Estimates, from a fitted model

For each compound: ML-estimated linear expansion coefficient [ppm/K]; ML-estimated Debye temperature [kelvin]; ML-estimated fusion temperature [K]
cubic Sr₃N₂ (tristrontium dinitride) (Ia3̄): 16, 287, 1500
RbGaO₂: 14, 342, 1700
SbCrTeO6: 7.4, 435, 1500
Sm₂BaO₄: 12, 359, 2300
GeWCl₂O₄: 16, 247, 840
KSb3S3I4: 28, 139, 660
Nb5IB2: 9, 398, 2300
K2Li8CrMo2O14: 22, 392, 1000
Be₀.₉₇Ni₀.₀₃: 11, 1172, 1700
orthorhombic indium(III) molybdate: 11, 272, 1200
Ni₀.₉₅Pd₀.₀₅: 13, 445, 1700
LaHoSi2O7: 6.0, 443, 1900
SrZrF₆ (strontium hexafluorozirconate): 7.5, 298, 1100
TmP (thulium monophosphide): 10, 345, 2900
Mn5.9V0.1N5.4: 11, 611, 1700
Ba₂GeO₄ (dibarium germanate): 14, 315, 1900
KDy₂TeCl₉: 25, 168, 790
Ba₃FeHO₄: 14, 265, 1400
K₂Cu₂TeO₆: 18, 323, 1300
Pt₀.₁Ni₀.₉: 12, 417, 1700
Gd₂Re₃B₇: 6.7, 481, 2500
Lu₂Pb₂O₇: 10, 355, 1800
ZrTeW₂O₁₀: 4.0, 306, 1400
SrEr₂S₄: 12, 284, 2000
Ba₂YPO₆: 9, 482, 2200
Ca0.01Mg0.02Mn0.9215Fe0.0485SiO3: 9, 562, 1500
Yb(SbO₂)₂: 10, 263, 1400
Nb2MoC3: 7.0, 751, 3000
ScHg3F9: 19, 215, 870
V₃C₉Pd₂₂: 13, 274, 1400
InBrO4: 29, 236, 780
orthorhombic GaNiH₁₀C₂ (P2₁2₁2₁): 24, 288, 380